Zn2ScSbO6 (R3) by ML-DFT-HSE06 -> index of refraction (n) 1.99
orthorhombic FeSb2S4 (Pnma) by ML-DFT-HSE06 -> index of refraction (n) 3.08
rhombohedral GeC (R3m) by ML-DFT-r2SCAN -> index of refraction (n) 2.72
tetragonal SrLu2Al2O7 (I4/mmm) by ML-DFT-r2SCAN -> index of refraction (n) 1.96
triclinic Ca2NiTe4O10Cl2 (P-1) by ML-r2SCAN+U and HSE06 -> index of refraction (n) 1.93
orthorhombic K3LuAs2 (Ibam) by ML-DFT-HSE06 -> index of refraction (n) 2.22
hexagonal Li3Y3(BO3)4 (P63mc) by ML-DFT-r2SCAN -> index of refraction (n) 1.70
FeSnF6 (R-3) by ML-r2SCAN and HSE06 -> index of refraction (n) 1.467
Fr3AlAg3SnGeAs3 (Pm) by ML-r2SCAN, of the electrons alone, at long wavelengths -> index of refraction (n) 3.07
rhombohedral GaBO3 (R-3c) by ML-PBE0, of the electrons alone, at long wavelengths -> index of refraction (n) 1.81
GdLuGaScO6 (I41/a) by ML-HSE06, of the electrons alone, at long wavelengths -> index of refraction (n) 2.00
orthorhombic Sr3P2 (Pnma) by ML-DFT-r2SCAN -> index of refraction (n) 2.65
trigonal MgZrTeO6 (P-31c) by ML-DFT-HSE06 -> index of refraction (n) 1.90
triclinic SiSnGeS6 (P-1) by ML-DFT-HSE06 -> index of refraction (n) 2.22
SmTiNbO6 (C2/c) by ML-DFT-HSE06 -> index of refraction (n) 2.11
Al2Te3 (I41md) by ML-DFT-HSE06 -> index of refraction (n) 2.43
monoclinic K14Co8Si7H2O30 (C2/m) by ML-r2SCAN+U and HSE06 -> index of refraction (n) 1.660
orthorhombic CaMgRh4S8 (Aem2) by ML-DFT-HSE06 -> index of refraction (n) 3.03
BaZrSe3 (Pnma) by ML-DFT-HSE06 -> index of refraction (n) 2.93
tetragonal In2AlAs3 (I-4m2) by ML-DFT-HSE06 -> index of refraction (n) 3.15
monoclinic MgMoO4 (P2/c) by ML-r2SCAN, of the electrons alone, at long wavelengths -> index of refraction (n) 2.11
Tm3BeInS7 (P63) by ML-DFT-r2SCAN -> index of refraction (n) 2.57
monoclinic Pr5Sb2O10Cl (C2/m) by ML-DFT-HSE06 -> index of refraction (n) 2.04
hexagonal Ga4MoSO12 (P-6m2) by ML-DFT-HSE06 -> index of refraction (n) 1.90